Surrogate-model predictions for materials that may not exist (not calculations)

We ran ML-r2SCAN, against HSE06's band edges on a Te-for-S substitution (TeS) in MgBe2S3 (Cc, monoclinic) and found that its defect's deepest level, from the nearer band edge is 0.67 eV.

We ran ML-r2SCAN+rVV10, against HSE06's band edges on a Ge-for-C substitution (GeC) in MgC20N2F28 (P-1, triclinic) and found that its defect's deepest level, from the nearer band edge is 1.75 eV.

We ran ML-r2SCAN, against HSE06's band edges on interstitial H in ScTaO4 (P2/c) and found that its defect's deepest level, from the nearer band edge is 1.14 eV.

When interstitial Be (Be_i) in CsGeAsS (R3m, rhombohedral) is calculated with ML-r2SCAN, against HSE06's band edges, the defect's deepest level, from the nearer band edge is 0.364 eV.

We ran ML-r2SCAN, against HSE06's band edges on interstitial Co in Ba2GaNbO6 (Fm-3m) and found that its defect's deepest level, from the nearer band edge is 2.20 eV.

We ran ML-r2SCAN+rVV10, against HSE06's band edges on a Cd-for-As substitution (CdAs) in IrAsS (P2_13, cubic) and found that its defect's deepest level, from the nearer band edge is 0.491 eV.

We ran ML-r2SCAN, against HSE06's band edges on interstitial H in HfZr3O8 (I-42m) and found that its defect's deepest level, from the nearer band edge is 1.50 eV.

When interstitial Au (Au_i) in Ga7AlO12 (P-1, triclinic) is calculated with ML-r2SCAN, against HSE06's band edges, the defect's deepest level, from the nearer band edge is 1.17 eV.

When a Ta-for-Ga substitution (TaGa) in SrGa2O4 (P2_1/c, monoclinic) is calculated with ML-r2SCAN, against HSE06's band edges, the defect's deepest level, from the nearer band edge is 1.20 eV.

When interstitial I in InP (P63mc) is calculated with ML-r2SCAN+rVV10, against HSE06's band edges, the defect's deepest level, from the nearer band edge is 0.462 eV.

When P on Se's site in CdZn4TeSe4 (I-4m2) is calculated with ML-r2SCAN+rVV10, against HSE06's band edges, the defect's deepest level, from the nearer band edge is 0.376 eV.

When interstitial H (H_i) in SnGe2O6 (C2/c, monoclinic) is calculated with ML-r2SCAN, against HSE06's band edges, the defect's deepest level, from the nearer band edge is 0.53 eV.